Surrogate-model predictions for real and hypothetical materials (not simulated directly)

We ran ML-DFT (r2SCAN) on orthorhombic barium calcium carbonate in Pmc2_1 and found that its polaronic binding energy of a conduction electron is 242 meV. We ran ML-DFT (r2SCAN) on monoclinic Ba8SrMg12Ag24Pt4 in C2/m and found that its Im ε_inter at ħω = 1 eV is 36.5. We ran ML-DFT (r2SCAN) on Ni3Ge in I4/mmm and found that its normalized volume derivative of the magnetic moment, (V/M)(dM/dV) is 4.00. We ran ML-hybrid DFT (HSE06) on rhombohedral LaNp2ScBi4 in R-3m and found that its predicted energy gap including spin-orbit interaction is 0.02 eV. When triclinic Rb4SnGeSe6 in P1 is calculated with ML-r2SCAN+rVV10, the ΔE(VB1–VB2) is 0.006 eV. When Mg4Rh2NF in R-3m is calculated with ML-DFT (r2SCAN), the minimum plasma energy ħω_p is 1.77 eV. We ran ML-DFT (r2SCAN) on tetragonal Ni12Zn3Ge in P4/mmm and found that its unscreened Drude ħω_p is 4.15 eV. When orthorhombic Y2Hf2Sn2PdO13 in Cmmm is calculated with ML-DFT (r2SCAN), the cohesive energy of the solid is 6.17 eV atom⁻¹. When hexagonal Hf6PtCo2 in P-62m is calculated with ML-DFT (r2SCAN), the Im ε_inter at ħω = 0.75 eV is 53. When tetragonal Sc2Co5Ir in P4/mmm is calculated with ML-DFT (r2SCAN), the maximum local magnetic moment is 1.95 μB. We ran ML-r2SCAN+U on triclinic Tm5V(PO4)6 in P1 (remark: 4f moments left out) and found that its maximum local spin magnetic moment μ_spin within a sphere is 1.51 μB. We ran ML-DFT (r2SCAN) on Rb2PbCl3F in Immm and found that its r2SCAN band gap without spin-orbit coupling is 3.20 eV.